Under ambient conditions, CeErO3 has an ML-estimated atomic volume of 15.09 Å³.

Yes — the room-temperature ML-estimated volume per atom of Ga8C3N4 (R-3m, no. 166) is 12.03 Å³.

Te2PH5SeN3O3 datasheet
ML-estimated volume per atom V₀ (typ.): 13.12 Å³

SnHgCs2S4 datasheet
ML-estimated average atomic volume (typ.): 30.5 Å³

Yes — the room-temperature ML-estimated volume per atom of AlCoO4 is 9.3 Å³.

At room temperature the ML-estimated average atomic volume of TiGdCsO4 is approximately 16.42 Å³ per atom.

The reference value for the ML-estimated average atomic volume of Fe2ZnKP3Se12 is 25.5 Å³.

Recall that the ML-estimated volume per atom of BaAsCoF is 19.79 Å³.